- tetragonal Y9CdSn6As5Au6 (P4/mmm): ML-DFT-r2SCAN estimated band gap 0.00 eV
- CePdSe (P4/nmm): ML-DFT-r2SCAN estimated band gap 0.00 eV